Estimates for ideal, clean interfaces

| formula | functional | remark | ideal work of separation (W_sep) [J m⁻²] |
|---|---|---|---|
| LiGa(111) on NiSi2(111) | surrogate r²SCAN+rVV10 | - | 1.47 |
| CaF2(110) on Ba2SnO4(001) | surrogate r²SCAN+rVV10 | - | 0.53 |
| CuInSe2(101) on WSe2(0001) | surrogate r²SCAN+rVV10 | - | 0.23 |
| PtGe(001) on TbTe(100) | surrogate r²SCAN+rVV10 | - | 1.41 |
| P21/m Ir4Si5(001) on P4/mmm CuAu(001) | surrogate r²SCAN+rVV10 | - | 3.74 |
| BaO(100) on AgI(110) | surrogate r²SCAN+rVV10 | - | 0.48 |
| C2/c BiVO4(010) on I-42d SiO2(001) | surrogate r²SCAN+rVV10 | - | 2.44 |
| TaN(10-10) [P-6m2] on VH2(110) | surrogate r²SCAN+rVV10 | - | 3.42 |
| CoPt(101) on GaAs(111)A | surrogate r²SCAN+rVV10 | this method failed a lab check: work of separation | 1.93 |
| Cu2GeTe3(010) on BaPdS2(110) | surrogate r²SCAN+rVV10 | this method failed a lab check: work of separation | 0.63 |
| Hf3AlN(001) on NiSb(10-11) | surrogate r²SCAN+rVV10 | - | 3.18 |
| TaSi2(0001) on BaGeF6(11-20) | surrogate r²SCAN+rVV10 | this method failed a lab check: work of separation | 0.75 |